- tetragonal MgMn3Ni3GeF32 in I-4, no. 82, sulfur replacing fluorine (S(F)): ML-HSE06 (remark: further charges may be stable) E(-1/0) - E_VBM 3.1 eV
- trigonal BaSb2O6(10-11) on top of cubic Si(110): ML-r²SCAN+rVV10 (remark: this method failed a lab check) interfacial work of separation 2.2 J/m²
- monoclinic Na4Sr4ReB3N9(010) surface in Cm, no. 8: ML-r²SCAN specific surface energy 0.8 J/m²
- YGa6/α-Ga2O3(11-20): ML-r²SCAN with HSE06 band edges (remark: this method failed a lab check) electron injection barrier 0.4 eV
- tetragonal VO(AsO4) in P4/n, no. 85: ML-r²SCAN+U+rVV10 and HSE06 ε∞ 4.2
- tetragonal Mg2CuAlSe4(001) surface in I-42m, no. 121, from the bulk band edges: ML-r²SCAN+rVV10 E_vac − E_VBM 6.5 eV
- Gd7YAg2H6Cl16 in C2: ML-HSE06 estimated band gap 1.6 eV
- monoclinic O6H14N4 in P21/c, no. 14: ML-HSE06 estimated band gap 6.2 eV